Output of a DFT surrogate for possibly hypothetical materials (not first-principles results)

ML-r2SCAN with HSE06 band edges gives Sb_{Ge} in Ba2SrGe2O7 (P-42_1m) (remark: further charges may be stable) an acceptor ionization energy (-1/0) of 3.72 eV.
ML-r2SCAN gives a (10-11)-oriented surface of V2Ga3AgSn (R3) an O adsorption energy (r2SCAN) of -0.95 eV.
ML-DD-RSH-CAM with spin-orbit coupling predicts that Ga2OSe2 (Cc) has an estimated bandgap of 2.95 eV.
ML-r2SCAN with HSE06 band edges predicts that TiCu2Al deposited on β-Ga2O3(010) (remark: this method failed a lab check) has an electron injection barrier of 0.18 eV.
ML-HSE06 with spin-orbit coupling where it matters predicts that ordered Hg0.5Mg0.5S (I-42d) (carriers: both) has an electron band mass of 0.221 m₀.
ML-r2SCAN predicts that the (010) surface of LiHgNpO5 (C2/c) (from the bulk band edges) has an E_vac − E_VBM of 6.72 eV.
an ML model of a dielectric-dependent hybrid + spin-orbit coupling predicts that the SrSnO3/BaxPb1−xHfO3 (x = 0.5) interface grown on SrTiO3(001) (remark: this method failed a lab check) has a ΔEc (Ba0.5Pb0.5HfO3 relative to SrSnO3) of 0.44 eV.
an ML model of a dielectric-dependent hybrid + spin-orbit coupling predicts that the LaGaxLu1−xO3 (x = 0.5)/AgNbxSb1−xO3 (x = 0.75) interface grown on LaScO3(001) (remark: this method failed a lab check) has a ΔEc (AgNb0.75Sb0.25O3 relative to LaGa0.5Lu0.5O3) of -3.68 eV.
ML-r2SCAN+U gives Ca2PbZrO6 (R3) a formation energy per atom of -2.80 eV atom⁻¹.
ML-r2SCAN predicts that Mg5Ag9 (Pmma) has a bare plasma frequency ωpl of 6.90 eV.
ML-r2SCAN gives a (10-12)-oriented surface of MgCdNiTi3O9 (P3) a *CH3 adsorption energy ΔE from r2SCAN of 0.81 eV.
ML-HSE06 predicts that CoNiC2 (Pmmn) has an estimated bandgap of 0.00 eV.